# Values estimated by a neural network for possibly hypothetical materials

Formula & Functional & Remark & Result \\
\hline
β-(In$_x$Ga$_{1-x}$)$_2$O$_3$ (x = 0.125)–β-Al$_{1.25}$In$_{0.25}$Ga$_{0.5}$O$_3$ heterointerface, strained to β-Al$_{0.5}$In$_{0.5}$GaO$_3$ (010) & an ML model of a dielectric-dependent hybrid with spin–orbit coupling & this method failed a lab check & CBO (β-Al$_{1.25}$In$_{0.25}$Ga$_{0.5}$O$_3$ − β-In$_{0.25}$Ga$_{1.75}$O$_3$) 0.9 eV \\
NaSbO$_3$–CaZrO$_3$ heterointerface, strained to Ba$_{0.5}$Ca$_{0.5}$Hf$_{0.75}$Ge$_{0.25}$O$_3$ (001) & an ML model of a dielectric-dependent hybrid with spin–orbit coupling & this method failed a lab check & CBO (CaZrO$_3$ − NaSbO$_3$) 3.5 eV \\
β-(Al$_x$Ga$_{1-x}$)$_2$O$_3$ (x = 0.125)–β-(In$_x$Ga$_{1-x}$)$_2$O$_3$ (x = 0.25) heterointerface, strained to β-AlGaO$_3$ (010) & an ML model of a dielectric-dependent hybrid with spin–orbit coupling & this method failed a lab check & CBO (β-In$_{0.5}$Ga$_{1.5}$O$_3$ − β-Al$_{0.25}$Ga$_{1.75}$O$_3$) -0.9 eV \\
PbTi$_x$Ge$_{1-x}$O$_3$ (x = 0.5)–SrSnO$_3$ heterointerface, strained to GdScO$_3$ (001) & an ML model of a dielectric-dependent hybrid with spin–orbit coupling & this method failed a lab check & CBO (SrSnO$_3$ − PbTi$_{0.5}$Ge$_{0.5}$O$_3$) -0.2 eV \\
β-Al$_x$In$_{1-x}$GaO$_3$ (x = 0.5)–β-Al$_{1.25}$In$_{0.5}$Ga$_{0.25}$O$_3$ heterointerface, strained to β-Ga$_2$O$_3$ (010) & an ML model of a dielectric-dependent hybrid with spin–orbit coupling & this method failed a lab check & CBO (β-Al$_{1.25}$In$_{0.5}$Ga$_{0.25}$O$_3$ − β-Al$_{0.5}$In$_{0.5}$GaO$_3$) 0.5 eV \\
PbZr$_x$Ti$_{1-x}$O$_3$ (x = 0.75)–SrSnO$_3$ heterointerface, strained to KTa$_{0.5}$Nb$_{0.5}$O$_3$ (001) & an ML model of a dielectric-dependent hybrid with spin–orbit coupling & this method failed a lab check & CBO (SrSnO$_3$ − PbZr$_{0.75}$Ti$_{0.25}$O$_3$) -0.2 eV \\
BaSn$_x$Ge$_{1-x}$O$_3$ (x = 0.5)–KNbO$_3$ heterointerface, strained to YInO$_3$ (001) & an ML model of a dielectric-dependent hybrid with spin–orbit coupling & this method failed a lab check & CBO (KNbO$_3$ − BaSn$_{0.5}$Ge$_{0.5}$O$_3$) 1.0 eV \\
KTa0.25Nb0.75O3/BaSn0.5Ge0.5O3 on Ca0.5Pb0.5Zr0.5Sn0.5O3(001) & an ML model of a dielectric-dependent hybrid with spin–orbit coupling & this method failed a lab check & CBO (BaSn$_{0.5}$Ge$_{0.5}$O$_3$ − KTa$_{0.25}$Nb$_{0.75}$O$_3$) -1.2 eV \\
β-(Al$_x$Ga$_{1-x}$)$_2$O$_3$ (x = 0.375)–β-(Al$_x$In$_{1-x}$)$_2$O$_3$ (x = 0.75) heterointerface, strained to β-Al$_{0.5}$Ga$_{1.5}$O$_3$ (010) & an ML model of a dielectric-dependent hybrid with spin–orbit coupling & this method failed a lab check & CBO (β-Al$_{1.5}$In$_{0.5}$O$_3$ − β-Al$_{0.75}$Ga$_{1.25}$O$_3$) 0.0 eV \\
β-AlIn$_x$Ga$_{1-x}$O$_3$ (x = 0.5)–β-Al$_{0.5}$In$_{0.25}$Ga$_{1.25}$O$_3$ heterointerface, strained to β-Al$_{1.25}$Ga$_{0.75}$O$_3$ (010) & an ML model of a dielectric-dependent hybrid with spin–orbit coupling & this method failed a lab check & CBO (β-Al$_{0.5}$In$_{0.25}$Ga$_{1.25}$O$_3$ − β-AlIn$_{0.5}$Ga$_{0.5}$O$_3$) 0.3 eV \\
β-(Al$_x$Ga$_{1-x}$)$_2$O$_3$ (x = 0.25)–β-Al$_{0.5}$In$_{0.25}$Ga$_{1.25}$O$_3$ heterointerface, strained to β-Al$_{0.75}$Ga$_{1.25}$O$_3$ ($\bar{2}$01) & an ML model of a dielectric-dependent hybrid with spin–orbit coupling & this method failed a lab check & CBO (β-Al$_{0.5}$In$_{0.25}$Ga$_{1.25}$O$_3$ − β-Al$_{0.5}$Ga$_{1.5}$O$_3$) -0.1 eV \\
SrHfO$_3$–BaTiO$_3$ heterointerface, strained to KTaO$_3$ (001) & an ML model of a dielectric-dependent hybrid with spin–orbit coupling & this method failed a lab check & CBO (BaTiO$_3$ − SrHfO$_3$) -2.4 eV \\
β-Al$_{0.25}$In$_{0.5}$Ga$_{1.25}$O$_3$–β-(In$_x$Ga$_{1-x}$)$_2$O$_3$ (x = 0.25) heterointerface, strained to β-Ga$_2$O$_3$ (001) & an ML model of a dielectric-dependent hybrid with spin–orbit coupling & this method failed a lab check & CBO (β-In$_{0.5}$Ga$_{1.5}$O$_3$ − β-Al$_{0.25}$In$_{0.5}$Ga$_{1.25}$O$_3$) -0.1 eV \\
LaAl0.75Sc0.25O3/LaAl0.5Y0.5O3 on K0.5Ag0.5NbO3(001) & an ML model of a dielectric-dependent hybrid with spin–orbit coupling & this method failed a lab check & CBO (LaAl$_{0.5}$Y$_{0.5}$O$_3$ − LaAl$_{0.75}$Sc$_{0.25}$O$_3$) 0.7 eV \\
β-Al$_{0.25}$In$_{0.5}$Ga$_{1.25}$O$_3$–β-Al$_x$In$_{1-x}$GaO$_3$ (x = 0.75) heterointerface, strained to β-Al$_{0.75}$Ga$_{1.25}$O$_3$ (010) & an ML model of a dielectric-dependent hybrid with spin–orbit coupling & this method failed a lab check & CBO (β-Al$_{0.75}$In$_{0.25}$GaO$_3$ − β-Al$_{0.25}$In$_{0.5}$Ga$_{1.25}$O$_3$) 0.9 eV \\
KTa$_x$Sb$_{1-x}$O$_3$ (x = 0.75)–NaSbO$_3$ heterointerface, strained to KTaO$_3$ (001) & an ML model of a dielectric-dependent hybrid with spin–orbit coupling & this method failed a lab check & CBO (NaSbO$_3$ − KTa$_{0.75}$Sb$_{0.25}$O$_3$) -1.5 eV \\
Ba$_{0.5}$Ca$_{0.5}$Zr$_{0.75}$Sn$_{0.25}$O$_3$–Ba$_x$Ca$_{1-x}$HfO$_3$ (x = 0.5) heterointerface, strained to Ba$_{0.5}$Ca$_{0.5}$SnO$_3$ (001) & an ML model of a dielectric-dependent hybrid with spin–orbit coupling & this method failed a lab check & CBO (Ba$_{0.5}$Ca$_{0.5}$HfO$_3$ − Ba$_{0.5}$Ca$_{0.5}$Zr$_{0.75}$Sn$_{0.25}$O$_3$) 0.1 eV \\
AgTa$_x$Nb$_{1-x}$O$_3$ (x = 0.75)–Sr$_x$Pb$_{1-x}$TiO$_3$ (x = 0.5) heterointerface, strained to SrTiO$_3$ (001) & an ML model of a dielectric-dependent hybrid with spin–orbit coupling & this method failed a lab check & CBO (Sr$_{0.5}$Pb$_{0.5}$TiO$_3$ − AgTa$_{0.75}$Nb$_{0.25}$O$_3$) 0.1 eV \\
KTa0.5Nb0.5O3/SrZrO3 on SrTiO3(001) & an ML model of a dielectric-dependent hybrid with spin–orbit coupling & this method failed a lab check & CBO (SrZrO$_3$ − KTa$_{0.5}$Nb$_{0.5}$O$_3$) 2.3 eV \\
β-(Al$_x$Ga$_{1-x}$)$_2$O$_3$ (x = 0.375)–β-Al$_{0.25}$In$_{0.25}$Ga$_{1.5}$O$_3$ heterointerface, strained to β-Al$_{0.5}$In$_{0.25}$Ga$_{1.25}$O$_3$ (001) & an ML model of a dielectric-dependent hybrid with spin–orbit coupling & this method failed a lab check & CBO (β-Al$_{0.25}$In$_{0.25}$Ga$_{1.5}$O$_3$ − β-Al$_{0.75}$Ga$_{1.25}$O$_3$) -0.6 eV \\
Sr$_x$Pb$_{1-x}$HfO$_3$ (x = 0.5)–BiLuO$_3$ heterointerface, strained to SrTiO$_3$ (001) & an ML model of a dielectric-dependent hybrid with spin–orbit coupling & this method failed a lab check & CBO (BiLuO$_3$ − Sr$_{0.5}$Pb$_{0.5}$HfO$_3$) -0.1 eV \\
PbTiO$_3$–KNbO$_3$ heterointerface, strained to Sr$_{0.5}$Ca$_{0.5}$HfO$_3$ (001) & an ML model of a dielectric-dependent hybrid with spin–orbit coupling & this method failed a lab check & CBO (KNbO$_3$ − PbTiO$_3$) -0.4 eV \\
BaHf$_x$Ti$_{1-x}$O$_3$ (x = 0.75)–Sr$_x$Pb$_{1-x}$TiO$_3$ (x = 0.5) heterointerface, strained to KTaO$_3$ (001) & an ML model of a dielectric-dependent hybrid with spin–orbit coupling & this method failed a lab check & CBO (Sr$_{0.5}$Pb$_{0.5}$TiO$_3$ − BaHf$_{0.75}$Ti$_{0.25}$O$_3$) -0.7 eV \\
Ba0.5Sr0.5ZrO3/PbZr0.5Sn0.5O3 on BiAl0.25Sc0.75O3(001) & an ML model of a dielectric-dependent hybrid with spin–orbit coupling & this method failed a lab check & CBO (PbZr$_{0.5}$Sn$_{0.5}$O$_3$ − Ba$_{0.5}$Sr$_{0.5}$ZrO$_3$) -1.2 eV \\